These calculated values have been blurred a little, so none is exact

- HfO2, -2 state of C atom at an interstitial site, monoclinic: approximate HSE06 energy barrier for diffusion (excluding formation) (within the (1 0 0) plane) 1.44 eV
- SiC (P63mc), mobile interstitial Ta, q = 0, 4H, unpaired electrons: 1: approximate r2SCAN kinetic barrier to long-range diffusion (within the (0 0 1) plane) 2.11 eV